Machine-learning estimates, not calculations

In (001) [I4/mmm] grown on La10Si8O3 (10-10) [P6/mmm] was studied in ML-estimated r2SCAN+rVV10, where its work per unit area to separate the interface into two free surfaces equals 1.6 J m⁻².
Within ML-estimated r2SCAN+rVV10, Cu (111) [Fm-3m] grown on MgPd (100) [Pm-3m] is found to have a work per unit area to separate the interface into two free surfaces of 3.13 J m⁻².
ZnWO4 (110) [P2/c] grown on Bi2O2Te (101) [I4/mmm] was studied in ML-estimated r2SCAN+rVV10, where its work per unit area to separate the interface into two free surfaces equals 0.79 J m⁻².
Within ML-estimated r2SCAN+rVV10, KErS2 (10-14) [R-3m] grown on RbSmS2 (10-14) [R-3m] is found to have a work per unit area to separate the interface into two free surfaces of 1.04 J m⁻².
BN (110) [F-43m] grown on NaH (100) [Fm-3m] was studied in ML-estimated r2SCAN+rVV10, where its work per unit area to separate the interface into two free surfaces equals 0.52 J m⁻².
Within ML-estimated r2SCAN+rVV10, Cu3Au (100) [Pm-3m] grown on Ta3AlC2 (0001) [P6_3/mmc] is found to have a work per unit area to separate the interface into two free surfaces of 4.61 J m⁻².
NdCd (111) [Pm-3m] grown on YB12 (111) [Fm-3m] was studied in ML-estimated r2SCAN+rVV10, where its work per unit area to separate the interface into two free surfaces equals 3.75 J m⁻².
Within ML-estimated r2SCAN+rVV10, Pd (100) [Fm-3m] grown on Zr3O (0001) [R-3c] is found to have a work per unit area to separate the interface into two free surfaces of 5.56 J m⁻².